Machine-learned estimates follow: all values approximate what the named method would give, and none is a calculation or measurement. Some random noise has been added.

Surrogate HSE06 binding energy (positive if they attract) (between neutral defects) for Cl at the As position next to Mg at the B position in zinc-blende boron arsenide: 3.4 eV.
Our surrogate HSE06 estimate of the binding energy (positive if they attract) (between neutral defects) for a nearest-neighbor Cuᵢ–Ta_Sn pair in tetragonal SnO is 0.5 eV.
We consider the As_Se–Ta_W center in 2H-tungsten diselenide, for which the surrogate HSE06 complex binding energy (neutral pair from neutral constituents, positive means attraction) is 0.16 eV.
Surrogate HSE06 predicts the binding energy of the complex (isolated defects minus complex) for neutral defects for the In-Mo pair (In_W–Mo_W) in 2H-tungsten diselenide (P6₃/mmc) to be 0.73 eV.
